crystal	symmetry	case	method	remark	result
HfGa3	I4/mmm	-	ML-PBEsol + spin-orbit coupling	-	phonon-limited resistivity at 300 K 12.3 μΩ cm
TiPdGe on In2AsP(001)	-	-	ML-r²SCAN	-	interface energy 0.54 J/m²
amorphous HfO2 covered by W3Ag	-	-	ML-r²SCAN	a learned potential made the glass; this method failed a lab check	effective work function 3.90 eV
arsenic dioxide	P21/m	-	ML-r²SCAN	without LO-TO splitting	highest zone-center phonon 937 cm⁻¹
chalcopyrite ZnSiSb2	-	(211) facet, from the bulk band edges	ML-HSE06	-	ionization energy 4.74 eV
a-SiO2/a-HfO2 (oxide layer: 75% Li + 25% Th)	-	-	ML-r²SCAN	a learned potential made the glass; this method failed a lab check; the HfO2 is largely crystalline	threshold shift -0.838 V
BaYAlTiO6	Pc	Y-on-Ti antisite	ML-r2SCAN with HSE06 band edges	further charges may be stable	transition level above valence band (0/-1) 0.91 eV
MnTiVSe2S2	Cm	-	ML-r2SCAN+rVV10	without LO-TO splitting	highest zone-center phonon 345 cm⁻¹